Estimates, from a fitted model

For each compound: ML-estimated melting temperature [kelvins]; ML-estimated formation enthalpy [eV/atom]; ML-estimated Debye θ [K]; ML-estimated Young's modulus [GPa]; ML-estimated heat conductivity [W/mK]
ScMn: 1517 -0.16 377 105 24.3
InCe₂Br₉: 852 -1.91 156 28.7 0.60
Tl2CdSnS4: 958 -0.52 163 33.7 0.64
Pd₂Fe₂Mn₃: 1432 -0.19 338 147 23.4
VBr₅: 366 -0.72 122 14.3 0.90
Ti₂Si₅AsP₄: 1409 -0.51 555 195 14.0
SnCs₂S₃: 983 -1.16 138 17.3 0.76
NdK₂Br₅: 859 -2.16 155 22.4 0.57
MgK₃B₃O₇: 1252 -2.64 418 61 2.16
Cu₂S₅: 747 -0.11 318 62 10.2
Ni₂SmRbTe₄: 1241 -0.84 165 40.9 0.97
HfFSn: 1487 -1.70 262 114 15.3
AlCoY: 1388 -0.44 359 117 10.1
ZnSrCsF₅: 1077 -3.32 261 50 1.13
Ba1.3792Sr0.3448H2.447Cl: 1108 -1.31 260 51 1.57
Al₂TiBr₁₀: 409 -1.34 117 12.0 0.74
CrBa: 995 0.18 134 21.0 2.90
Mo₂SCl₆: 662 -1.07 189 29.4 3.44
RhSeF: 1186 -1.07 252 73 6.7
B4As3: 1713 -0.10 609 247 110
SiSe₂O₆: 866 -1.57 392 80 4.82
AgAsP2S6: 761 -0.27 217 33.7 1.17
Bi₂Te₂Rh₃: 1205 -0.33 191 92 8.1
CoK₂TeBr₆Cl₂: 582 -1.10 133 15.9 0.465
Ga3Bi2Se2: 826 -0.47 167 43.2 3.81
Al₃Zr₅: 1894 -0.47 354 148 7.8
Cs₃Sb₂F₉: 715 -2.71 160 20.9 0.69
EuRb₃Br₆: 924 -2.04 120 16.0 0.87
ordered Cs₀.₅Rb₀.₅Cl: 895 -2.27 165 21.6 0.92
Al₅Dy₃O₁₂: 2236 -3.66 640 275 9.2
V2PbO7: 1031 -1.89 306 67 2.32
Si₂.₈₂Ge₀.₁₈F₃.₇₁O₀.₂₂: 589 -2.28 299 31.1 1.93